Surrogate-model predictions

- silicon, S_Si-Fe_i pair: ML-predicted HSE06 binding energy (positive if they attract) (S_Si(+1) + Fe_i(+1) → S_Si–Fe_i(+2)) 0.31 eV
- InGaZnO4 [P2/m], nearest-neighbor pair of a P atom occupying an O site and substitutional Na on the Zn sublattice, an ordered alloy: ML-HSE06 stabilization energy of the pair in Na_Zn(0) + P_O(+5) → Na_Zn–P_O(+5) 2.52 eV
- polar orthorhombic HfO2, Br_O-Fe_Hf complex: ML-estimated HSE06 binding energy, neutral complex from neutral partners 4.97 eV
- HfZrO4 [Pc], nearest-neighbour pair of Si on the Zr sublattice and C at a site normally held by Zr, an ordered alloy: ML-estimated HSE06 (remark: shallow levels aren't counted) transition level above valence band (+3/+2) 0.73 eV
- w-AlN, empty N lattice site as a nearest neighbour of the N vacancy: ML-HSE06 binding energy (positive if they attract) (between neutral defects) 1.03 eV
- 4H-SiC, S on C's site next to interstitial Cl: surrogate HSE06 binding energy associated with S_C(+2) + Cl_i(-1) → S_C–Cl_i(+1) 1.12 eV
- theta-Al2O3 [C2/m], Cl on O's site next to Zr on Al's site: ML-HSE06 binding energy for Cl_O(+1) + Zr_Al(-1) → Cl_O–Zr_Al(0) 1.27 eV
- wurtzite GaN, Mo_Ga substitutional defect and Cl at a site normally held by N side by side: ML-predicted HSE06 (remark: shallow levels aren't counted) location of ε(+5/+4) above the valence band edge 0.05 eV
- ZnTe [F-43m], Ca on Zn's site next to interstitial N: surrogate HSE06 (remark: shallow levels aren't counted) +1/0 ionization level above the VBM 0.18 eV
- WS2 [P63/mmc], interstitial F atom, q = +1, bulk 2H: estimated r2SCAN diffusion barrier 1.26 eV
- beta-Si3N4 [P63/m], Hf on Si's site next to P on Si's site: ML-predicted HSE06 binding energy (positive if they attract) (Hf_Si(0) + P_Si(+1) → Hf_Si–P_Si(+1)) 0.27 eV
- romarchite (SnO), F_O-Cr_i complex: ML-predicted HSE06 binding energy (Fermi level at the conduction band's bottom) 0.14 eV